1. triclinic C₆H₁₁Cl₂N₃O₁₀ (P-1): ML-r²SCAN+rVV10 formation enthalpy -0.42 eV atom⁻¹
2. monoclinic Ti₂NbN₂ (C2/c): ML-r2SCAN bulk modulus B0 235 GPa
3. orthorhombic LuHfCo₈P₄ (Pmmn): ML-r2SCAN (remark: without LO-TO splitting) maximum zone-center phonon frequency (no LO-TO splitting) 473 cm^-1
4. amorphous Al₀.₅₁Ti₀.₄₄Ta₀.₀₅O₁.₇₇: ML-r²SCAN+rVV10 (remark: a learned potential made the glass) E 140 GPa
5. film of largely disordered MnMo on a-HfO₂, with 2 O/nm² at the interface: ML-r2SCAN (remark: a learned potential made the glass) W_sep (unrelaxed) 2.92 J/m²
6. cubic La₃Cd (Pm-3m), (1 1 0) face: ML-r2SCAN work function 2.88 eV
7. amorphous N68Al32 oxide: ML-r²SCAN+rVV10 (remark: a learned potential made the glass) energy of formation -1.70 eV atom⁻¹
8. AlAs/InₓAl₁₋ₓP (x = 0.75) heterojunction grown on GaAs(001): ML-HSE06 + spin-orbit coupling (remark: this method failed a lab check) ΔEc (second layer relative to the first layer) 0.06 eV
9. monoclinic Y₂OCl₃ (C2/m): ML-r²SCAN+rVV10 formation enthalpy -2.95 eV atom⁻¹
10. monoclinic SrB₂O₄ (P2₁): ML-r2SCAN electronic part of the relative permittivity at the r²SCAN level 2.86
11. hexagonal Si₃N₄(11-20)/cubic LuNiSb(110) heterointerface, coincidence cell 3: ML-r²SCAN+rVV10 with HSE06 band edges ΔEv (film relative to the substrate) -2.60 eV
12. monoclinic Sb₂SnP₃ (C2/m): ML-r²SCAN+D4 bulk modulus B0 38.3 GPa